# Predictions of a model fitted to DFT for known or invented materials (not first-principles results)

1. FeCl2 (2L): ML-r2SCAN+rVV10 (remark: this method failed a lab check) reversible work of separation per unit interface area 0.207 J m⁻²
2. crystalline YTaN2 on top of HfO2: ML-r2SCAN meta-GGA (remark: a learned potential made the glass; this method failed a lab check) gate electrode EWF 3.60 eV